1. amorphous SiTeSe (atomic ratio Si:Te:Se = 22:24:54): ML-r²SCAN with HSE06's shift (remark: a learned potential made the glass; this method failed a lab check) predicted Tauc bandgap E_g 1.31 eV
2. amorphous La–Si–Hf–O (24.3 at.% La, 8.2 at.% Si, 4.9 at.% Hf and 62.6 at.% O): ML-r²SCAN with HSE06's shift (remark: a learned potential made the glass; this method failed a lab check) predicted Tauc bandgap E_g 5.54 eV